At the ML-r2SCAN level, SrSi3Ge8Pt11 (I4mm, no. 107) shows a reflectance (650 nm) of 51.3 %.

At the ML-r²SCAN+rVV10 with HSE06 band edges level, a tetragonal Ba3In2O6 (001)/trirutile MgSb2O6 (001) stack shows a conduction offset (film less substrate) of -0.42 eV.

According to ML-r2SCAN, KVF6 (F-43m) has a distance to the next conduction band of its spin of 0.01 eV.

At the ML-r2SCAN level, SrO2H2 (C2/c, no. 15) shows a gap slope with pressure of 91 meV/GPa.

At the ML-r2SCAN level, UNa2O4 (Fd-3m, no. 227) shows a hole Frohlich coupling of 5.1.

At the ML-r2SCAN level, PtTiSr3 (C2/m, no. 12) shows a reflectance (550 nm) of 51.6 %.

At the ML-r2SCAN level, ordered InTe0.5Se0.5 (P-6m2, no. 187) shows a highest longitudinal phonon frequency at gamma of 206 cm-1.

At the ML-r²SCAN+rVV10 shifted to the HSE06 gap level, K5Te3 (I4/m) shows a direct absorption at 589 nm of 0.2 per μm.

At the ML-r2SCAN level, Ca4Ga2Si8Pt3Rh3 (P4/mmm, no. 123) shows an absorption of a small sphere in water (700 to 1350 nm) of 5.96 μm²/μm³.

At the ML-r2SCAN level, CuNaS (Pnma, no. 62) shows a predicted least direct gap of 1.87 eV.

According to ML-r²SCAN+U+rVV10, C5H6N2CaO6 (P-1, no. 2) has a predicted least direct gap of 3.53 eV.

At the ML-r²SCAN+rVV10 level, Mg2Sn2AsP3 (P1) shows a predicted gap slope with log volume of -5.04 eV.

At the ML-HSE06 level, CdKCsI4 (P-1, no. 2) shows a predicted least direct gap of 3.88 eV.

According to ML-r2SCAN, GdRu2SiCo (P4/mmm, no. 123) has an interband ε2 (0.75 eV) of 35.3.

According to ML-r2SCAN, MnSrOS (Cmc2_1, no. 36) (at 300 K) has a tunnelling percent of conductivity of 2.8.

At the ML-r2SCAN level, CsFeC3N3 (Fm-3m, no. 225) shows a cohesive energy of 5.58 eV/atom.

At the ML-r2SCAN level, GaB2MoW2N9 (Cc, no. 9) shows a largest longitudinal g of 42 mV m/N.

At the ML-r2SCAN level, ZnPd6Sr (P1, no. 1) shows a reflectance (550 nm) of 54.3 %.

According to ML-r2SCAN, GaTi2Si (Cmcm, no. 63) has a colour CIELAB (L*) of 75.2.

At the ML-r2SCAN level, Ca3K4F10 (I4/mmm, no. 139) shows a hole mass (in the ab plane) of 7.1 m_e.

At the ML-r²SCAN+rVV10 shifted to the HSE06 gap level, Li6H5FN2O2 (P21/c) shows an efficiency of an ideal solar cell 0.5 μm thick by direct absorption of 0.0 %.

At the ML-r²SCAN + spin-orbit coupling level, UBi2O6 (P4_2/mmc, no. 131) shows a r2SCAN gap with the coupling of 1.27 eV.

At the ML-r2SCAN level, PaInBa2O6 (R-3, no. 148) shows an isochoric specific heat at 298 K of 0.298 J/(g K).

At the ML-r2SCAN level, Ti3MoAl2Fe2 (P3m1) shows a Young's modulus of 193 GPa.

At the ML-r²SCAN and r²SCAN+rVV10 level, Ba4Br3ClF4 (P-3, no. 147) shows a reflectance below the gap of 0.070.

At the ML-r2SCAN level, K2AsPO4 (R-3m) shows an electronic polarisability of 11.7 Å³ per formula unit.

At the ML-r²SCAN shifted to the HSE06 gap level, UAg2O4 (Cmmm, no. 65) shows a birefringence at 589 nm of 0.27.

At the ML-r2SCAN level, YNiF5 (C2/c) shows a distance to the next conduction band of its spin of 0.06 eV.

At the ML-r2SCAN level, Hg2CaBr8 (I422, no. 97) shows a mean phonon frequency of 97 cm-1.

At the ML-r2SCAN level, AlNaS2 (Pna2_1, no. 33) (at 300 K) shows a tunnelling percent of conductivity of 8.1.

According to ML-r2SCAN, beta-HfB2O5 has a hole density of states mass of 6.9 m_e.

At the ML-r2SCAN level, a neutral yttrium-site vacancy in SnIr3Y4 (Pmm2, no. 25) shows a change of the net moment by a vacancy of 0.001 μB.